Estimated by a model fitted to DFT

Within ML-r2SCAN+rVV10, an I4/m Nb5Se4(110)/Im-3m Mo(100) stack is found to have an interfacial work of separation of 2.61 J/m^2.